# A fitted model's guesses for possibly hypothetical materials (not first-principles results)

Calculations on tetragonal MnTiSnO<sub>6</sub> (space group P4<sub>2</sub>nm) (calculated at 300 K) with ML-r2SCAN+U yield a phonon thermal diffusivity of 5.5 mm²/s.